ML estimates for real and hypothetical materials.

When Zn2Mg4Hf15N18 [Pmmm] is calculated with ML-DFT-r2SCAN, the bulk modulus B is 238 GPa.